Estimates, from a fitted model

For each compound: ML-estimated energy gap [electron volts]; ML-estimated T_m [K]
NaBi0.06Sb0.94S2 1.54, 846
Na2GeNiS4 1.78, 1101
CsSb(CrO4)2 1.89, 1046
Rb3O2AsSe11 1.88, 621
P63/mmc F1.75I0.25 4.74, 242
orthorhombic Sb0.91Bi0.09SI (Pnma) 1.78, 698
ordered Mg0.75Hg0.25S 3.07, 1527
CuAl0.3Ga0.7O2 2.65, 1722
MoH3BrO4 3.08, 538
(CH4)2PtBr4 2.49, 396
K2Mo3Se3O16 3.10, 903
K2Ga1.75Al0.25B2O7 4.72, 1233
Fm-3m Cs2MnBr6 2.18, 750
BaHf0.05Al0.95F5 10.07, 1055
Ce2Nd4SbGaS12 1.62, 1615
CrAg(GaO3)2 2.11, 1268
Cd0.7Hg0.3Te 0.73, 1156
RbYSe0.2S1.8 3.70, 1795
AgZnInS0.02Se2.98 1.62, 1221
K0.25Rb0.75Cl 8.11, 943
Y3MnFeS7 1.20, 1637
Ba2Bi3Si3O12F 3.74, 1509
cubic Ba0.05Sr0.95Cl2 (Fm-3m) 7.44, 1132
K0.04Cs1.96Ba3P4O14 6.36, 1398